Within ML-r2SCAN+rVV10 and r2SCAN, Cs17PbAu12I3Br6 [Fm-3m] is found to have a hole polaron effective mass of 2.59 m₀. Ti5AuSb3 [P63/mcm] was studied in ML-r2SCAN, where its ρ equals 8.20 g cm⁻³.